Surrogate-model predictions

## β-Ga2O3, complex of substitutional barium on the gallium sublattice and potassium in place of one gallium atom
ML-estimated HSE06 results
remark: shallow levels aren't counted
energy of the -2/-3 transition above the valence band top: 2.18 eV

## Ge, Ru in interstitial configuration [+1], diamond-cubic
estimated r2SCAN results
activation energy for migration: 0.56 eV

## diamond, Ge_C substitutional defect immediately neighbouring the Cu-on-C substitution
ML-estimated HSE06 results
pair binding energy (Cu_C(-2) + Ge_C(0) → Cu_C–Ge_C(-2)): -0.06 eV

## monoclinic HfO2, one N atom in place of a host O atom as a nearest neighbour of a single Sn atom replacing Hf
ML-predicted HSE06 results
pair binding energy (N_O(+5) + Sn_Hf(0) → N_O–Sn_Hf(+5)): 0.4 eV

## Y3Al5O12, vacancy-mediated C_O (V_O partner) [-2], garnet
estimated r2SCAN results
activation energy for migration: 3.6 eV

## 4H-SiC, one C atom in an interstitial position and Te on the Si sublattice side by side
estimated HSE06 results
remark: shallow levels aren't counted
+1/0 ionization level above the VBM: 1.05 eV

## cubic BAs in F-43m, 1NN complex of Cu at an interstitial site with the Zn_B substitutional defect
surrogate HSE06 results
binding energy (Fermi level at the valence band's top): 0.61 eV

## bulk hexagonal BN, C at a N site next to Se in place of one N atom
estimated HSE06 results
binding energy (positive if they attract) (between neutral defects): 3.74 eV

## α-quartz SiO2 in P3221, B on the Si sublattice immediately neighbouring the As_O substitutional defect
ML-estimated HSE06 results
binding energy (positive if they attract) (As_O(-1) + B_Si(-1) → As_O–B_Si(-2)): -0.73 eV

## wurtzite GaN, complex of one Ca atom in place of a host Ga atom and Y occupying one Ga site at nearest-neighbour separation
ML-HSE06 results
binding energy (positive if they attract) (Fermi level at mid-gap): -0.07 eV

## zircon-type HfSiO4, Al_Si-Cl_O pair
ML-HSE06 results
complex binding energy, Al_Si(-1) + Cl_O(+1) → Al_Si–Cl_O(0): 0.87 eV

## zinc-blende GaP in F-43m, Y at a site normally held by Ga as a nearest neighbour of a single Lu atom replacing Ga
ML-HSE06 results
fixed-charge binding energy for Lu_Ga(0) + Y_Ga(0) → Lu_Ga–Y_Ga(0): -0.05 eV

## sinoite (Si2N2O), 1NN complex of O on the N sublattice with a vacancy left by a missing O atom
estimated HSE06 results
binding energy (attraction positive) for O_N(-1) + v_O(-1) → O_N–v_O(-2): 0.57 eV

## Y2O3 in Ia-3, S on O moving with a neighbouring V_O in the 0 charge state, bixbyite
estimated r2SCAN results
migration barrier: 2.81 eV

## ZrO2 in P21/c, Al migration by the interstitial mechanism, monoclinic, charge +3
ML-r2SCAN results
migration enthalpy: 2.25 eV

## GaSb, Ar atom at an interstitial site with charge 0, zinc-blende
ML-estimated r2SCAN results
hopping barrier for long-range diffusion: 0.98 eV

## wurtzite AlN in P63mc, Na substituting for Al paired with substitutional Sn on the Al sublattice
ML-estimated HSE06 results
remark: shallow levels aren't counted
transition level above valence band (0/-1): 1.28 eV

## A-La2O3, Al on La's site next to Mo on La's site
ML-predicted HSE06 results
binding energy (positive if they attract) (Al_La(0) + Mo_La(0) → Al_La–Mo_La(0)): 0.22 eV

## bixbyite In2O3 in Ia-3, Ba_In-F_i pair
estimated HSE06 results
complex binding energy for total charge 0: 0.89 eV

## zinc-blende GaAs, Lu at a site normally held by Ga directly beside interstitial N
surrogate HSE06 results
Fermi-level-dependent binding energy at the valence band's top: 0.37 eV

## wurtzite ZnO, C_i interstitial beside substitutional carbon on the oxygen sublattice
ML-estimated HSE06 results
charge-conserving binding energy for C_O(+1) + C_i(+2) → C_O–C_i(+3): 1.86 eV

## wurtzite BeO, Ru_i, q = 0
estimated r2SCAN results
hopping barrier for long-range diffusion: 1.36 eV

## Al, Bi substituting Al and migrating via a Al vacancy, fcc
estimated r2SCAN results
kinetic barrier to long-range diffusion: 1 eV

## silicon, nearest-neighbor pair of a Mn_i interstitial and a S atom occupying a Si site
surrogate HSE06 results
binding energy of the complex formed via S_Si(+1) + Mn_i(+1) → S_Si–Mn_i(+2): 0.78 eV

## ZnTe in F-43m, Bi_int [+1], zinc-blende
ML-r2SCAN results
long-range migration barrier: 0.94 eV

## zinc-blende InP, substitutional O on the P site and one Ga atom in place of a host P atom on neighbouring sites
ML-predicted HSE06 results
remark: shallow levels aren't counted
0/-1 level relative to the VBM: 0.86 eV

## α-SnO, nearest-neighbour pair of the O vacancy and one S atom in place of a host O atom
ML-predicted HSE06 results
remark: shallow levels aren't counted
position of the +2/0 level above the VBM: 0.32 eV

## ZnS, Zr_Zn bound to a nearest-neighbour Zn vacancy [-2], zinc-blende
ML-estimated HSE06 results
rate-limiting migration barrier: 1.78 eV

## α-Al2O3, Zn atom at an interstitial site in charge state 0
ML-predicted r2SCAN results
migration energy: 1.44 eV

## crystalline InGaZnO4, with Ga and Zn ordered in rows, As on Zn's site next to Li on In's site
ML-estimated HSE06 results
pair binding energy for a Fermi level at the valence band's top: 0.2 eV

## zinc-blende AlAs, aluminum vacancy beside molybdenum substituting for aluminum
estimated HSE06 results
remark: shallow levels aren't counted
+2/+1 level, VBM-referenced: 0.13 eV

## cassiterite (SnO2), In on Sn's site next to Si on Sn's site
surrogate HSE06 results
remark: shallow levels aren't counted
+1/0 ionization level above the VBM: 0.4 eV